These calculated values have been blurred a little, so none is exact.

The approximate DFT-r2SCAN data give the E_seg,min for fluorine in titanium at 900 K as about -0.4 eV.
Turning to He migration by the interstitial mechanism in Si3N4 (P63/m, β-phase, charge 0), the approximate DFT-HSE06 migration energy barrier along the [0 0 1] direction amounts to about 0.2 eV.
Entry for substitutional Ga on Ge or Si sites at the Si0.5Ge0.5/Si(111) interface (1.95×10¹⁴/cm²) (remark: the alloy is an ordered stand-in): approximate DFT-HSE06 interface segregation energy E_seg with respect to bulk Si = about -0.33 eV.
Within the approximate HSE06 + SOC approximation, the conduction band offset ΔEc (positive if lower in In0.4375Ga0.5625As0.375Sb0.625) for the In0.4375Ga0.5625As0.375Sb0.625/InAlAs (In content 81.25%) heterojunction, strained to GaSb (001) takes the value -0.21 eV.
If approximate r2SCAN+rVV10 with HSE06 band edges is used for SrFI on Mo0.5W0.5S2, the resulting conduction band offset ΔEc (positive if lower in Mo0.5W0.5S2) is about 2.0 eV.
According to approximate DFT-HSE06, the metastable (2-/-) double acceptor level above the valence band for Si on Sc's site next to a vacancy of Sc in cubic Sc2O3 (Ia-3) equals 1.37 eV.
In the approximate r2SCAN with HSE06 band edges description of NbS/4H-SiC(0001) (remark: this method failed its lab check), the p-type SBH is 4.04 eV.
The approximate r2SCAN (VASP, relaxed) value of the electron SBH shift for a-Ni0.50Si0.50/Si interface model 4 with Al_Si in plane 2 (site 3, 4 Si in the first shell) is 0.12 eV.
The approximate r2SCAN+rVV10 with HSE06 band edges prediction for the valence band offset ΔEv (positive if lower in AlSb) of P213 FeSi(110) on F-43m AlSb(110) is 0.0 eV.
We consider a-Ti0.33Si0.67/Si interface model 4 with In_Si in plane 2 (site 2, 4 Si in the first shell), for which the approximate r2SCAN (VASP, relaxed) electron SBH shift is about 0.25 eV.
Within approximate DFT-r2SCAN, the (6+/7+) transition level above the valence band for a nearest-neighbor N_O–Vac_O pair in hexagonal lanthanum oxide (P-3m1) (remark: N_O–v_O(+7) has rearranged away from the named sites; N_O–v_O(+7) may not be converged; N_O–v_O(+6) has rearranged away from the named sites; N_O–v_O(+6) may not be converged; a level of N_O–v_O may be missing) comes to about -0.52 eV.
For reference, the approximate PBE0 E_bind (positive = bound) for (La_Zr–Sr_Zr)^{-} from La_Zr^{-} + Sr_Zr^{0} for a nearest-neighbor La_Zr–Sr_Zr pair in m-zirconia (remark: the host may rearrange around La_Zr–Sr_Zr(-1); the host may rearrange around Sr_Zr(0)) is about 1.1 eV.
The short answer is that the approximate r2SCAN+rVV10 work of separation W_sep for Ni3Se2(01-12) deposited on ZrS3(001) (remark: this method failed a lab check: work of separation) is 0.4 J/m^2.
Note that the approximate DFT-r2SCAN energy change on moving the impurity from the main interface site to a substitutional site in the first germanium atomic layer for an interfacial Se_Ge or Se_Si defect in the Ge/Si(111) heterostructure (1.95×10¹⁴/cm²) is about 0.16 eV.
Using approximate DFT-HSE06, we find that the E_bind (positive = bound) for p-type limit, EF = Ev for a nearest-neighbor P_Si–P_Si pair in beta-silicon nitride (P6_3/m) is -0.92 eV.
